Learned estimates of DFT results for known or invented materials (not calculations).

Formula, Symmetry, Functional, ε2^inter(3 eV)
Pt2Zn5Au4, P2/m, ML-r2SCAN, 9.7
CaCu2Ga2Al, Cmcm, ML-r2SCAN, 16.6
Ba2MgSn7, P-4m2, ML-r2SCAN, 15.4
CdGeTe2, R-3m, ML-r2SCAN+rVV10, 23.2
ScRhCu2, I4/mmm, ML-r2SCAN, 20.4
Y4MoSbSe2, P2/m, ML-r2SCAN+rVV10, 9.8
CaMn4Ge3, P-1, ML-r2SCAN, 13.0
Pd5Ga2Al, Pbam, ML-r2SCAN, 9.3
LaNiGe2, Immm, ML-r2SCAN, 13.6
ordered Ca0.5Ba0.5Pd2, F-43m, ML-r2SCAN, 11.2
Ti4SnFN2, Cm, ML-r2SCAN, 10.9
SrPtCu2, R3m, ML-r2SCAN, 8.0
YSi3, Amm2, ML-r2SCAN, 16.8
Pr3SeS2, P-3m1, ML-r2SCAN+rVV10, 1.72
Ca7In21Ga14NiRu3, R-3m, ML-r2SCAN, 15.9
La2PdCu4Si3, P-4m2, ML-r2SCAN, 10.6